Rough figures, taken from calculations and perturbed at random

According to approximate hybrid DFT (HSE06), N on O's site next to a vacancy of O in rutile SnO2 (space group P42/mnm) has a transition level ε(1+/2+) measured from the VBM of 1.24 eV. At the approximate hybrid DFT (HSE06) level, F on O's site next to N on O's site in alpha-quartz SiO2 (space group P3221) (remark: F_O–N_O(0) has rearranged away from the named sites) shows a complex binding energy (positive = bound) for Fermi level in the middle of the gap of 3.27 eV. At the approximate DFT (r2SCAN) level, migration of the silver interstitial in rhombohedral lithium tantalate (+2 charge state, unpaired electrons: 1) shows an energy barrier for migration within the (0 0 1) plane of 1.79 eV. According to approximate hybrid DFT (HSE06), Be on Si's site next to interstitial O in 4H-SiC (space group P63mc) (remark: Be_Si–O_i can rearrange into a lower defect) has a complex binding energy (positive = bound) for Be_Si[1-] + O_i[1+] → (Be_Si-O_i)[0] of 3.45 eV. According to approximate hybrid DFT (HSE06), the C_O-In_Hf associate in monoclinic hafnia (space group #14) has a complex binding energy (positive = bound) for Fermi level at the conduction band minimum of -0.41 eV. At the approximate DFT (r2SCAN) level, migration of the carbon interstitial in hcp ruthenium metal shows a migration energy (Em) parallel to [0 0 1] of 1.66 eV. According to approximate hybrid DFT (HSE06), F on O's site next to interstitial H in wurtzite ZnO (space group P63mc) (remark: F_O–H_i(+2) is lower with its parts further apart) has a complex binding energy (positive = bound) for F_O[1+] + H_i[1+] → (F_O-H_i)[2+] of -0.19 eV. According to approximate hybrid DFT (HSE06), the Be_Ga-Be_Ga associate in β-gallium(III) oxide (remark: the host may rearrange around Be_Ga–Be_Ga(+1)) has a transition level ε(0/1+) measured from the VBM of 0.99 eV. At the approximate hybrid DFT (HSE06) level, the Na_Cu-V_O associate in cuprite copper(I) oxide shows a complex binding energy (positive = bound) for neutral defects of -0.71 eV. At the approximate hybrid DFT (HSE06) level, the Be_C-N_C associate in cubic diamond (carbon) shows a complex binding energy (positive = bound) for Be_C[2-] + N_C[1+] → (Be_C-N_C)[1-] of 4.37 eV. At the approximate hybrid DFT (HSE06) level, As on N's site next to Fe on Ga's site in wurtzite GaN (space group P63mc) shows a complex binding energy (positive = bound) for As_N[0] + Fe_Ga[1-] → (As_N-Fe_Ga)[1-] of 0.15 eV. At the approximate DFT (r2SCAN) level, migration of the sulfur interstitial in diamond-cubic germanium (neutral) shows a 3D migration barrier of 1.18 eV. According to approximate DFT (r2SCAN), Ge migration by the interstitial mechanism in HfZrO4 (space group Pc) (ordered ferroelectric, charge +4) has a migration energy (Em) parallel to [1 0 0] of 2.31 eV. At the approximate hybrid DFT (HSE06) level, the Al_Mg-Na_Mg associate in B1 magnesia shows a complex binding energy (positive = bound) for Fermi level in the middle of the gap of 0.26 eV. At the approximate hybrid DFT (HSE06) level, the Sr_Zr-F_i associate in monoclinic zirconium dioxide (remark: Sr_Zr–F_i can rearrange into a lower defect; F_i can rearrange into a lower defect) shows a complex binding energy (positive = bound) for Sr_Zr[2-] + F_i[1-] → (Sr_Zr-F_i)[3-] of 0.31 eV. At the approximate hybrid DFT (HSE06) level, the N_O-Zr_La associate in hexagonal lanthana (space group #164) shows a complex binding energy (positive = bound) for N_O[1-] + Zr_La[1-] → (N_O-Zr_La)[2-] of 0.08 eV. At the approximate hybrid DFT (HSE06) level, the Si_N-O_i associate in beta-silicon nitride (space group #176) (remark: Si_N–O_i(+3) can rearrange into a lower defect; the host may rearrange around Si_N–O_i(+3); Si_N–O_i(+1) can rearrange into a lower defect; the host may rearrange around Si_N–O_i(+1); Si_N–O_i can rearrange into a lower defect) shows a transition level ε(1+/3+) measured down from the CBM of 4.7 eV. According to approximate hybrid DFT (HSE06), migration of the hydrogen interstitial in fluorite-type calcium fluoride (-1 charge state) has a 3D migration barrier of 0.34 eV. According to approximate hybrid DFT (HSE06), migration of the fluorine interstitial in zircon-type ZrSiO4 (-1 charge state) has a migration energy (Em) parallel to [0 0 1] of 0.27 eV. At the approximate hybrid DFT (HSE06) level, Se on As's site next to a vacancy of Ga in zinc-blende GaAs (space group F-43m) (remark: v_Ga can rearrange into a lower defect) shows a complex binding energy (positive = bound) for neutral defects of 1.99 eV. According to approximate hybrid DFT (HSE06), the B_Si-H_i associate in hafnium orthosilicate (HfSiO4) (space group #141) has a transition level ε(0/1+) measured down from the CBM of 6.98 eV. At the approximate hybrid DFT (HSE06) level, the Si_In-V_As associate in CuAu-type In0.5Ga0.5As (ordered mixed crystal) (remark: the host may rearrange around Si_In–v_As(0)) shows a transition level ε(0/2+) measured from the VBM of 0.64 eV. At the approximate hybrid DFT (HSE06) level, the Ga_Al-Mg_Al associate in α-aluminum oxide (space group #167) shows a complex binding energy (positive = bound) for Fermi level at the valence band maximum of 0.06 eV. According to approximate DFT (r2SCAN), migration of the Cu_Au–V_Au pair in fcc gold has a 3D migration barrier of 0.44 eV. According to approximate hybrid DFT (HSE06), the V_O-V_O associate in cubic scandia (space group #206) (remark: at or just beyond a band edge in HSE06) has a transition level ε(2-/1-) measured from the VBM of 5.92 eV. According to approximate hybrid DFT (HSE06), B on Si's site next to In on Si's site in diamond cubic Si (space group Fd-3m) has a complex binding energy (positive = bound) for B_Si[1-] + In_Si[1-] → (B_Si-In_Si)[2-] of -0.45 eV. At the approximate hybrid DFT (HSE06) level, the Al_Zn-V_In associate in IGZO (InGaZnO4) (space group #10) (ordered mixed crystal) (remark: Al_Zn–v_In(+1) can rearrange into a lower defect; the host may rearrange around Al_Zn–v_In(+1); Al_Zn–v_In can rearrange into a lower defect) shows a transition level ε(1-/1+) measured from the VBM of 0.88 eV. According to approximate DFT (r2SCAN), Zn migration by the interstitial mechanism in BeO (space group P63mc) (wurtzite, charge +2) has an energy barrier for migration within the (0 0 1) plane of 1.18 eV. According to approximate hybrid DFT (HSE06), Co migration by the interstitial mechanism in WSe2 (space group P63/mmc) (bulk 2H, charge +1, unpaired electrons: 2) has an energy barrier for migration within the (0 0 1) plane of 0.68 eV. According to approximate hybrid DFT (HSE06), V_Al in rhombohedral LAO (space group #167) has a transition level ε(3-/0) measured from the VBM of 1.57 eV. According to approximate hybrid DFT (HSE06), the Cd_Ga-V_P associate in zinc-blende gallium(III) phosphide (remark: v_P can rearrange into a lower defect) has a complex binding energy (positive = bound) for Cd_Ga[1-] + V_P[0] → (Cd_Ga-V_P)[1-] of 0.67 eV. According to approximate DFT (r2SCAN), migration of the manganese interstitial in rutile germania (+3 charge state, unpaired electrons: 4) has a migration energy (Em) parallel to [0 0 1] of 0.47 eV.